Surrogate-model predictions

{"formula": "α-quartz SiO2", "case": "I_O-K_i pair", "xc": "estimated HSE06", "binding energy for E_F pinned at the conduction band's bottom [eV]": 1.12}
{"formula": "wurtzite AlN", "case": "Cl on N's site next to interstitial Ni", "xc": "ML-predicted HSE06", "binding energy for Cl_N(+2) + Ni_i(+2) → Cl_N–Ni_i(+4) [eV]": -1.95}
{"formula": "cubic InP", "sg": "F-43m", "case": "1NN complex of S at a site normally held by P with the O_i defect", "xc": "estimated HSE06", "binding energy (positive if they attract) (S_P(+1) + O_i(0) → S_P–O_i(+1)) [eV]": 0.14}
{"formula": "β-Ga2O3", "case": "nearest-neighbour pair of Nb at a site normally held by Ga and Fe occupying one Ga site", "xc": "surrogate HSE06", "binding energy, neutral complex from neutral partners [eV]": 0.37}
{"formula": "zinc-blende GaAs", "case": "P_Ga-Se_As complex", "xc": "ML-HSE06", "binding energy in the neutral charge state [eV]": 0.72}
{"formula": "α-Al2O3", "case": "nearest-neighbor pair of a Ni_i interstitial and a beryllium atom occupying an aluminum site", "xc": "estimated HSE06", "pair binding energy at total charge +2 [eV]": 1.91}
{"formula": "cubic Y2O3", "sg": "Ia-3", "case": "nearest-neighbor pair of a H interstitial and a P atom occupying an Y site", "xc": "ML-HSE06", "stabilization energy of the pair in P_Y(+2) + H_i(+1) → P_Y–H_i(+3) [eV]": 0.4}
{"formula": "2H-MoS2", "case": "N substituting for S as a nearest neighbour of a single F interstitial", "xc": "ML-estimated HSE06", "binding energy for N_S(0) + F_i(-1) → N_S–F_i(-1) [eV]": 0.29}